Surrogate-model predictions

Formula & Method & Remark & Work of separation [J/m²] \\
\hline
Pb (111)–TaN-ended Ta$_2$N ($\bar{1}$2$\bar{1}$1) interface & ML-estimated r2SCAN+rVV10 & this method has passed no lab check, and failed one on pairs that react & 1.91 \\